At the ML-r²SCAN level, the (100) face of Cd₃FeSe₄ (P4̄3m, no. 215) shows a surface formation energy of 0.5 J/m².

According to ML-r2SCAN+D3, non-crystalline gallium-arsenic-tellurium-selenium (10 at.% Ga, 44 at.% As, 18 at.% Te and 28 at.% Se) (remark: a learned potential made the glass) has an energy of formation per atom of -0.1 eV/atom.

According to ML-r2SCAN+rVV10, amorphous Ge84Si16 oxynitride with 50% N (remark: a learned potential made the glass) has a Young's modulus (Y) of 108 GPa.

At the ML-r2SCAN+rVV10 level, non-crystalline gallium-arsenic-sulfur (30 at.% Ga, 13 at.% As and 57 at.% S) (remark: a learned potential made the glass) shows a dens. of 3.4 g/cm³.

At the ML-r2SCAN+rVV10 with HSE06 band edges level, TiN(001) on BaF2(110) (fluorite structure) shows a Schottky barrier Φn of 1.9 eV.

At the ML model of a dielectric-dependent hybrid + SOC level, the AgTaO₃/SrGeO₃ interface grown on Ba₀.₅Pb₀.₅Hf₀.₂₅Sn₀.₇₅O₃(001) (remark: this method failed a lab check) shows a conduction band offset (SrGeO₃ relative to AgTaO₃) of -1.6 eV.

At the ML-r2SCAN+rVV10 level, Hf(0001) (P6₃/mmc)/Ca(100) (Fm3̄m) (remark: this method failed a lab check) shows a work of separation W_sep of 1.8 J/m².

According to ML-r2SCAN+rVV10, amorphous Ge51Sb28Hf21 (remark: a learned potential made the glass) has a ΔE_form of -0.1 eV/atom.

According to ML-r²SCAN, Cd2Li2S3 (F222) has a shear modulus of 19 GPa.

At the ML-HSE06 on a learned potential's paths level, vacancy-mediated Ca self-diffusion in Ca₃(BH₄)₃(BO₃) (Cmc2₁, no. 36) (ion charge: 2, path: the easiest) shows a migration energy barrier of 1.3 eV.

According to ML-HSE06 + SOC, In0.1875Ga0.8125As0.6875Sb0.3125/In0.5625Al0.4375As on InP(001) (remark: this method failed a lab check) has a conduction band offset (In₀.₅₆₂₅Al₀.₄₃₇₅As relative to In₀.₁₈₇₅Ga₀.₈₁₂₅As₀.₆₈₇₅Sb₀.₃₁₂₅) of 0.2 eV.

According to an ML model of a dielectric-dependent hybrid + SOC, the Ba₀.₅Sr₀.₅TiO₃/LaAl₀.₂₅Sc₀.₇₅O₃ interface grown on KTa₀.₇₅Nb₀.₂₅O₃(001) (remark: this method failed a lab check) has a conduction band offset (LaAl₀.₂₅Sc₀.₇₅O₃ relative to Ba₀.₅Sr₀.₅TiO₃) of 2.8 eV.